These calculated values have been blurred a little, so none is exact

Crystal & Space group & Case & Theory & Remark & Result \\
\hline
4H-SiC & P63mc & C_Si-C_Si complex & approximate HSE06 & - & complex binding energy, C_Si(0) + C_Si(0) → C_Si–C_Si(0) 0.06 eV \\
monoclinic HfO2 & - & extra N atom between lattice sites adjacent to the N interstitial & approximate HSE06 & N_i can rearrange into a lower defect & reaction energy gain for N_i(-1) + N_i(-1) → N_i–N_i(-2) 1.75 eV \\
baddeleyite (ZrO2) & - & Ti on Zr's site & approximate HSE06 & the host may rearrange around Ti_Zr(+2) & +2/+1 charge-state transition energy above the VBM 0.01 eV \\
HfZrO4 & Pc & first-neighbour pair formed by one N atom in place of a host O atom and Mg at a site normally held by Hf, an ordered alloy & approximate HSE06 & the host may rearrange around Mg_Hf–N_O(0) & ε(+2/0) measured down from the conduction band edge 2.86 eV \\
alpha-Al2O3 & R-3c & vacancy of Al next to interstitial H & approximate HSE06 & the host may rearrange around v_Al–H_i(-4); v_Al–H_i(-4) may not be converged; v_Al can rearrange into a lower defect & binding energy at E_F = the conduction band's bottom -0.15 eV \\
hexagonal La2O3 & - & Si_int in charge state 0 & approximate HSE06 & - & migration barrier (within the (0 0 1) plane) 1.16 eV \\